Approximate values from a learned model for real and hypothetical materials (not first-principles results).

We ran ML-r²SCAN+rVV10 with HSE06 band edges on cubic TiIr3 (100) on orthorhombic disilicon dinitride oxide (110) (remark: this method failed a lab check) and found that its φBn is 3.92 eV.
We ran ML-r²SCAN+rVV10 with HSE06 band edges on the cubic titanium nickel tin (110)/cubic yttrium oxide (110) interface and found that its valence band discontinuity ΔEv (positive if higher in TiNiSn) is 3.51 eV.
When CrP4 (C2/c) is calculated with ML-DFT-r2SCAN, the αV/3 at 300 K is 8.0 ppm/°C.
When Ba7In2AgSe6F10 (Cc, #9) is calculated with ML-DFT-r2SCAN, the CBM effective mass is 5.5 m0.